Crystal; Space group; System; Theory; Remark; Result
Na21Y6Ge6Pd5Rh2; C222, no. 21; (011) face; ML-DFT-r2SCAN; -; surface energy per unit area 0.43 J/m2
Pt3Sn(111)/SrF2(111) interface; -; -; ML-r2SCAN+rVV10 with HSE06 band edges; -; electron injection barrier 4.11 eV
melt-quenched amorphous TiO2-HfO2-ZrO2-Lu2O3 (molar ratio 49.5:39.2:8.2:3.1); -; -; ML-r2SCAN with HSE06's shift; "a learned potential made the glass; this method failed a lab check"; estimated Tauc band gap 4.22 eV
La15RuO16Se4S8; Pmm2; (010) surface, from the bulk band edges; ML-DFT-r2SCAN; -; E_vac − E_VBM 4.48 eV
melt-quenched amorphous Te78Si16As6; -; -; ML-r2SCAN+D3; a learned potential made the glass; E_form 0.07 eV per atom
AuPd deposited on a-ZrO2, with 2 interfacial O atoms per nm²; -; -; ML-DFT-r2SCAN; "a learned potential made the glass; this method failed a lab check"; effective metal work function 5.59 eV
Fr2AgYCl6; Fm-3m, no. 225; -; ML-r2SCAN+rVV10, without spin-orbit coupling, averaged at 300 K, over all directions; -; average hole effective mass 1.21 m_e
RbFeO2; Fd-3m; (210) surface; ML-DFT-r2SCAN; -; E_vac − E_VBM 3.27 eV